Machine-learning estimates for materials that may not exist (not first-principles results)

ML-r2SCAN run on RuGeS in P2_1/c, no. 14, at 300 K finished: isochoric volumetric heat capacity = 2.30 MJ/(m³ K)
ML-r2SCAN+rVV10 run on Ce4RbCs3Br5Cl15 in C2/c, no. 15, at 300 K finished: isochoric volumetric heat capacity = 1.17 MJ/(m³ K)
ML-r2SCAN run on Sr2TiO4 in P21/c, at 300 K finished: isochoric volumetric heat capacity = 2.16 MJ/(m³ K)
ML-r2SCAN run on MgYB3O7 in Cmme, no. 67, at 300 K finished: isochoric volumetric heat capacity = 2.64 MJ/(m³ K)
ML-r2SCAN+rVV10 run on Al7InSb8 in F-43m, no. 216, at 300 K finished: isochoric volumetric heat capacity = 1.29 MJ/(m³ K)
ML-r2SCAN run on BaSrNb2O7 in P41, at 300 K finished: isochoric volumetric heat capacity = 2.37 MJ/(m³ K)
ML-r2SCAN run on VNb3Li12Se8S8 in R-3m, no. 166, at 300 K finished: isochoric volumetric heat capacity = 1.89 MJ/(m³ K)
ML-r2SCAN+rVV10 run on InAgSiTe4 in I-4, no. 82, at 300 K finished: isochoric volumetric heat capacity = 1.23 MJ/(m³ K)
ML-r2SCAN run on SrSi2B2O8 in Pnma, at 300 K finished: isochoric volumetric heat capacity = 2.15 MJ/(m³ K)
ML-r2SCAN run on Nd3NiInSe7 in P2/c, at 300 K finished: isochoric volumetric heat capacity = 1.59 MJ/(m³ K)
ML-r2SCAN+U run on Ba3Zr3Mn7Te2O21 in P1, at 300 K finished: isochoric volumetric heat capacity = 2.41 MJ/(m³ K)
ML-r2SCAN run on RbSbO3 in R-3, no. 148, at 300 K finished: isochoric volumetric heat capacity = 1.94 MJ/(m³ K)
ML-r2SCAN+rVV10 run on ZnY2Se2S2 in P2_1, no. 4, at 300 K finished: isochoric volumetric heat capacity = 1.62 MJ/(m³ K)
ML-r2SCAN+rVV10 run on KTlGa4Ag2Te8 in P-1, at 300 K finished: isochoric volumetric heat capacity = 1.27 MJ/(m³ K)
ML-r2SCAN+U+rVV10 run on CoSn2O6 in C2/m, at 300 K finished: isochoric volumetric heat capacity = 2.71 MJ/(m³ K)
ML-r2SCAN run on Zr2Pt2GaAg in I-42d, at 300 K finished: isochoric volumetric heat capacity = 2.12 MJ/(m³ K)
ML-r2SCAN run on CuRb2XeF12 in Pm, no. 6, at 300 K finished: isochoric volumetric heat capacity = 2.21 MJ/(m³ K)
ML-r2SCAN run on WLuO4Cl in P-1, no. 2, at 300 K finished: isochoric volumetric heat capacity = 1.94 MJ/(m³ K)
ML-r2SCAN+rVV10 run on Mg5SeS4 in Pmna, no. 53, at 300 K finished: isochoric volumetric heat capacity = 2.05 MJ/(m³ K)
ML-r2SCAN+rVV10 run on Sr5In2Se6 in R-3m, at 300 K finished: isochoric volumetric heat capacity = 1.31 MJ/(m³ K)
ML-r2SCAN run on GaInMgSe4 in I-4, no. 82, at 300 K finished: isochoric volumetric heat capacity = 1.44 MJ/(m³ K)
ML-r2SCAN+U run on NaRa2PuO6 in Fm-3m, at 300 K finished: isochoric volumetric heat capacity = 2.19 MJ/(m³ K)
ML-r2SCAN run on UCu3K2Se5 in Cmcm, no. 63, at 300 K finished: isochoric volumetric heat capacity = 1.66 MJ/(m³ K)
ML-r2SCAN run on Zr3Zn4O10 in Pbca, no. 61, at 300 K finished: isochoric volumetric heat capacity = 2.84 MJ/(m³ K)
ML-r2SCAN+rVV10 run on Ag2CuGe2Si3P6 in R3, no. 146, at 300 K finished: isochoric volumetric heat capacity = 1.92 MJ/(m³ K)
ML-r2SCAN run on TiBi2O5 in C2/c, no. 15, at 300 K finished: isochoric volumetric heat capacity = 2.12 MJ/(m³ K)
ML-r2SCAN+rVV10 run on Bi2Ca2Se5 in P-3m1, no. 164, at 300 K finished: isochoric volumetric heat capacity = 1.43 MJ/(m³ K)
ML-r2SCAN+rVV10 run on MgKBr3 in P6_3/mmc, no. 194, at 300 K finished: isochoric volumetric heat capacity = 1.36 MJ/(m³ K)
ML-r2SCAN run on Li4Zn3(PO4)3Cl in P-43n, at 300 K finished: isochoric volumetric heat capacity = 2.18 MJ/(m³ K)
ML-r2SCAN+U run on BiFe3Zn2O8 in R-3m, no. 166, at 300 K finished: isochoric volumetric heat capacity = 2.84 MJ/(m³ K)
ML-r2SCAN run on AgCSeS in Cc, at 300 K finished: isochoric volumetric heat capacity = 1.57 MJ/(m³ K)
ML-r2SCAN run on Sc4YLa3O12 in Pm, no. 6, at 300 K finished: isochoric volumetric heat capacity = 2.55 MJ/(m³ K)